Surrogate-model predictions

Calculations on Cmc21 BaMgF4(010) on P63/mmc CaIn2P2(10-10) with ML-predicted r2SCAN+rVV10 yield an ideal work of separation (W_sep) of 0.4 J/m². Calculations on Nb3B2(111)/PtSb(10-10) with ML-predicted r2SCAN+rVV10 yield an ideal work of separation (W_sep) of 2.69 J/m². With ML-predicted r2SCAN+rVV10, we obtain for RbPrSe2(10-11)/Nd2O2Te(103) an ideal work of separation (W_sep) of 0.65 J/m². Calculations on ThGe(100)/PtS(101) with ML-predicted r2SCAN+rVV10 (remark: this method failed a lab check: work of separation) yield an ideal work of separation (W_sep) of 1.98 J/m². With ML-predicted r2SCAN+rVV10, we obtain for P4/nmm BiOF(001) on P4/nmm LaSF(001) an ideal work of separation (W_sep) of 0.44 J/m². Calculations on Pd2B(010)/YScO3(001) with ML-predicted r2SCAN+rVV10 (remark: this method failed a lab check: work of separation) yield an ideal work of separation (W_sep) of 1.5 J/m². With ML-predicted r2SCAN+rVV10, we obtain for TiO2(112) [I41/amd]/tetragonal GeO2(100) an ideal work of separation (W_sep) of 0.44 J/m². Calculations on Ni2Ge(100)/Fe2O3(01-12) with ML-predicted r2SCAN+rVV10 (remark: this method failed a lab check: work of separation) yield an ideal work of separation (W_sep) of 1.61 J/m². Calculations on Pd3Sn(110)/monoclinic MoO2(010) with ML-predicted r2SCAN+rVV10 yield an ideal work of separation (W_sep) of 1.27 J/m². With ML-predicted r2SCAN+rVV10, we obtain for LaRh(010)/InGaZnO4(11-20) (remark: this method failed a lab check: work of separation) an ideal work of separation (W_sep) of 2.66 J/m². With ML-predicted r2SCAN+rVV10, we obtain for Fd-3m LaMg2(111) on P213 CoSi(111) an ideal work of separation (W_sep) of 3.74 J/m². With ML-predicted r2SCAN+rVV10, we obtain for Pnma Ru4Si3(001) on Cmcm YGe3(001) an ideal work of separation (W_sep) of 2.79 J/m². Calculations on Ti3AlN(110)/AlGaAs2(100) [zincblende (110)] with ML-predicted r2SCAN+rVV10 (remark: this method failed a lab check: work of separation) yield an ideal work of separation (W_sep) of 3.4 J/m². With ML-predicted r2SCAN+rVV10, we obtain for Nb2Se(001)/Mo3Ga(110) an ideal work of separation (W_sep) of 2.79 J/m². With ML-predicted r2SCAN+rVV10, we obtain for Pm-3m SrMg(100) on P6222 TaGe2(0001) an ideal work of separation (W_sep) of 2.02 J/m². Calculations on CoSi(100)/Ta2GaC(0001) with ML-predicted r2SCAN+rVV10 yield an ideal work of separation (W_sep) of 4.71 J/m². Calculations on P-3m1 Ta2C(01-11) on P-421c Pd4Se(100) with ML-predicted r2SCAN+rVV10 yield an ideal work of separation (W_sep) of 4.05 J/m². Calculations on Al(100)/La2SiO5(010) with ML-predicted r2SCAN+rVV10 (remark: this method failed a lab check: work of separation) yield an ideal work of separation (W_sep) of 0.86 J/m². With ML-predicted r2SCAN+rVV10, we obtain for LuMg(100)/LaRh2(100) an ideal work of separation (W_sep) of 3.8 J/m². Calculations on BaO2(001)/SrCO3(101) with ML-predicted r2SCAN+rVV10 yield an ideal work of separation (W_sep) of 0.46 J/m². With ML-predicted r2SCAN+rVV10, we obtain for Im-3m Ir3Ge7(110) on C2/m CuAl(11-2) an ideal work of separation (W_sep) of 2.54 J/m². Calculations on Ca2Ge(100)/SrMg2Bi2(10-11) with ML-predicted r2SCAN+rVV10 yield an ideal work of separation (W_sep) of 0.94 J/m². With ML-predicted r2SCAN+rVV10, we obtain for PbF2(111)/LaOBr(001) an ideal work of separation (W_sep) of 0.25 J/m². With ML-predicted r2SCAN+rVV10, we obtain for P63/mmc Ru(10-10) on Fm-3m LiI(100) (remark: this method failed a lab check: work of separation) an ideal work of separation (W_sep) of 1.26 J/m². With ML-predicted r2SCAN+rVV10, we obtain for VN(100)/PdCoO2(0001) an ideal work of separation (W_sep) of 3.18 J/m². With ML-predicted r2SCAN+rVV10, we obtain for LaSn3(110)/Cu2ZnSiTe4(110) (remark: this method failed a lab check: work of separation) an ideal work of separation (W_sep) of 1.06 J/m². Calculations on Ir3Si(110)/Cr5B3(001) with ML-predicted r2SCAN+rVV10 yield an ideal work of separation (W_sep) of 6.84 J/m². With ML-predicted r2SCAN+rVV10, we obtain for LiCl(100)/NaErS2(10-14) an ideal work of separation (W_sep) of 0.41 J/m². Calculations on hexagonal La(0001)/hexagonal ZnS(0001)A with ML-predicted r2SCAN+rVV10 (remark: this method failed a lab check: work of separation) yield an ideal work of separation (W_sep) of 1.8 J/m². With ML-predicted r2SCAN+rVV10, we obtain for TiGa3(112)/LaCuO3(11-20) an ideal work of separation (W_sep) of 3.45 J/m². Calculations on Cmc21 Al4CO4(110) on R-3c Fe2O3(0001) with ML-predicted r2SCAN+rVV10 yield an ideal work of separation (W_sep) of 1.62 J/m². Calculations on P4/mmm Ba2Nb5O9(001) on Fm-3m Pt(100) with ML-predicted r2SCAN+rVV10 yield an ideal work of separation (W_sep) of 2.24 J/m².